# Machine-learning estimates for materials that may not exist

[ML-r2SCAN+rVV10] monoclinic Bi₂Mg₈Rh (space group C2/m, #12), neutral Bi-site vacancy (V_Bi), Bi-rich regime: formation energy = 1.95 eV
[ML-r2SCAN] orthorhombic FeO₃Te (space group Pnma, #62), neutral Fe-site vacancy (V_Fe), Fe-rich regime: formation energy = 2.18 eV
[ML-r2SCAN] rhombohedral Cu₃LaS₃ (space group R3̄, #148), neutral Cu-site vacancy (V_Cu), Cu-rich regime: formation energy = 0.14 eV
[ML-r2SCAN] cubic CuNiRhZn (space group F4̄3m, #216), neutral Zn-site vacancy (V_Zn), Zn-rich regime: formation energy = 2.32 eV